None of the values below was calculated or measured; each is a machine-learned estimate of what the named method would yield. Some random noise has been added.

For the nearest-neighbour pair of an extra F atom between lattice sites and Zn at an interstitial site in bixbyite Sc2O3, surrogate HSE06 gives the neutral-pair binding energy (positive when the pair is more stable than its separate neutral parts) as 4.50 eV.
Going by surrogate HSE06, the defect-pair binding energy (all species neutral, positive for attraction) for the nearest-neighbour pair of the Br_O substitutional defect and interstitial Pd in BeO should be 0.18 eV.
Estimated pairing energy (isolated neutral defects minus neutral pair, positive if bound) for the nearest-neighbour pair of the Ga vacancy and a single Zn atom replacing In in InGaAs2 (surrogate HSE06): -0.1 eV.
Surrogate HSE06 pair binding energy (neutral charge states, negative if unbound) for the Cl interstitial and the Li-on-B substitution side by side in BN (F-43m): about 4.8 eV.
System: a defect pair in HfZrO4 (Pc) with the Pt interstitial next to one Ga atom in place of a host Zr atom (remark: all defects neutral); functional: surrogate HSE06; pairwise binding energy: 6.11 eV.
If surrogate HSE06 is used for a defect pair in SrTiO3 (I4/mcm) with Cl occupying one O site next to the Sb-on-O substitution, the resulting neutral-pair binding energy is about 2.0 eV.
The predicted binding energy (drop in energy from two distant neutral defects to one neutral pair) for the Li_i defect as a nearest neighbour of substitutional Se on the P site in InP (F-43m), using surrogate HSE06, is 0.0 eV.
Density functional theory with surrogate HSE06 puts the defect-pair binding energy for a single Na interstitial and Sb at a site normally held by Te in adjacent positions in the CdTe (F-43m) lattice (remark: all defects neutral) at 1.8 eV.
Estimated pair dissociation energy (energy needed to split the neutral pair into isolated neutral defects) for an interstitial Sc atom next to an interstitial vanadium atom in GaSb (F-43m) (surrogate HSE06): 1.12 eV.
For one Si atom in place of a host Sr atom in the first coordination shell of Mn on the Ti sublattice in SrTiO3, the pair binding strength (energy by which the neutral pair lies below its separate neutral constituents) expected from surrogate HSE06 is 3.40 eV.
Q: What is the surrogate HSE06 binding energy (separated minus paired, all defects neutral) for SnO (P4/nmm) with F at an interstitial site sitting right next to one As atom in place of a host O atom? A: 0.24 eV.
Surrogate HSE06 | a complex of the Zr interstitial and interstitial Al at nearest-neighbour separation in In0.5Ga0.5As, with In and Ga in alternate (001) planes (the real alloy is mostly random) | neutral-pair binding energy | 0.5 eV
Method: surrogate HSE06; property: neutral binding energy (referenced to the two isolated neutral defects, positive if pairing is favoured); structure: a pair of adjacent defects in Al2O3 (C2/m) comprising Nb at an interstitial site and the Ba-on-Al substitution; value: 5.9 eV.
